Estimates from a network trained on simulations for real and hypothetical materials (not calculations):

ML-r2SCAN run on Pt7Y3B2 (R-3m, No. 166) finished: elastic modulus c11 = 319 GPa